# Neural-network predictions for possibly hypothetical materials (not first-principles results)

[ML-r2SCAN+rVV10 and r2SCAN] PbCaO3 [R-3]: ω_LO,max = 583 cm-1